Surrogate-model predictions

Rb₂PtCl₆ (110)/Si (110) interface by ML-predicted r2SCAN+rVV10 => work of separation 0.76 J/m²
Pt₃Si (110)/LaPt₂ (111) interface by ML-predicted r2SCAN+rVV10 => work of separation 3.61 J/m²
Cmc21 Bi2SiO5(110) on P42/mbc SeO2(100) by ML-predicted r2SCAN+rVV10 => work of separation 0.43 J/m²
P63/mmc Os(0001) on R-3m Pt2Te3(0001) by ML-predicted r2SCAN+rVV10 => work of separation 1.8 J/m²
CaSb₂O₆ (101̄2)/K₂S₃ (010) interface by ML-predicted r2SCAN+rVV10 => work of separation 0.88 J/m²
Ga₄GeO₈ (001)/Ag₂BaS₂ (0001) interface by ML-predicted r2SCAN+rVV10 => work of separation 0.58 J/m²
KH (100)/LiCl (100) interface by ML-predicted r2SCAN+rVV10 => work of separation 0.23 J/m²
Fm-3m TaC(100) on P42/mnm NiF2(110) by ML-predicted r2SCAN+rVV10 (remark: this method failed a lab check: work of separation) => work of separation 1.39 J/m²
Ag (111)–W₅Si₃ (101) interface by ML-predicted r2SCAN+rVV10 (remark: this method has passed no lab check, and failed one on pairs that react) => work of separation 2.54 J/m²
Ta₃AlC₂ (0001)/Rb₂Se (111) interface by ML-predicted r2SCAN+rVV10 (remark: this method failed a lab check: work of separation) => work of separation 0.37 J/m²
HfB₂ (0001)/rhombohedral InSe (0001) interface by ML-predicted r2SCAN+rVV10 (remark: this method failed a lab check: work of separation) => work of separation 2.22 J/m²
Ni₂In₃ (101̄0)/Ti₈C₅ (0001) interface by ML-predicted r2SCAN+rVV10 => work of separation 3.82 J/m²